All values below are estimates from a machine-learned model of what the named method would give, not calculations or measurements. Some random noise has been added.

In ML-estimated r2SCAN, the segregation energy (negative when the best interface site is more stable than a site inside the semiconductor) associated with Sb on a host lattice site sitting between the Pt (fcc) film and the SiGe(110) surface (remark: an idealized interface) is -1.4 eV.
What does ML-estimated HSE06 give for the overall binding energy of a vacancy with one As and three S on neighbouring lattice sites in Si (Fd-3m) (remark: all defects neutral)? about 9.7 eV.
Here the interfacial work of separation for Sn(100)/MnP-type PtSi(111) with 5.3 Mg atoms per square nanometre between film and substrate (remark: not checked against measurements) is given by ML-estimated r2SCAN as 1.3 J/m2.
Using ML-estimated r2SCAN, we find that the best-site segregation energy for a single Au interstitial at the interface between amorphous TiO2 and Si(001) (remark: an idealized interface; a learned potential made the glass) is -1.70 eV.
We report the ML-estimated HSE06 neutral complex binding energy for Se at a site normally held by N and a single W interstitial in adjacent positions in the BN (F-43m) lattice as -0.66 eV.
ML-estimated HSE06 puts the stepwise interstitial binding energy for an interstitial W atom trapped by a vacancy whose nearest neighbours include two Sn in Ge (Fd-3m) (remark: all defects neutral) at 2.32 eV.
The value we adopt for the ML-estimated r2SCAN solute segregation energy (energy with the dopant at its preferred interface site less that with it in the semiconductor) of one Na atom in an interstitial position at the junction of NiSi and Ge(111) (remark: an idealized interface) is -1.3 eV.
Q: What is the ML-estimated r2SCAN dopant segregation energy (positive if the dopant prefers the semiconductor interior to every interface site) for O at an interstitial site where Pt3Pb meets Si(001) (remark: an idealized interface)? A: -0.6 eV.
Within ML-estimated HSE06, the defect-pair binding energy for a complex of O at an interstitial site and Hf at a site normally held by Si at nearest-neighbour separation in SiGe (F-43m) (remark: all defects neutral) comes to about 1.3 eV.
With exchange and correlation described by ML-estimated HSE06, the neutral-pair binding energy (positive when the pair is more stable than its separate neutral parts) for an interstitial Ag atom and a single Nb interstitial in adjacent positions in the bulk 2H-WSe2 lattice is about 2.3 eV.
Next is the Te_C substitutional defect adjacent to Ni at an interstitial site in SiC (P63mc), where ML-estimated HSE06 puts the neutral-pair binding energy at 0.0 eV.
For a single Ta interstitial placed at the TiNi2Ga-on-Si(111) interface (remark: an idealized interface), the dopant segregation energy expected from ML-estimated r2SCAN is -1.6 eV.
Turning to the first-neighbour pair formed by a single F atom replacing C and Na at a site normally held by Si in SiC (P63mc), the ML-estimated HSE06 binding energy (cost of moving the two defects far apart, all species neutral) amounts to 5.86 eV.
For a vacancy with four Sn on neighbouring lattice sites in Si with an extra Zr atom between lattice sites attached, ML-estimated HSE06 gives the interstitial detachment energy (cost of moving the added interstitial far from the cluster, all species neutral) as 1.3 eV.
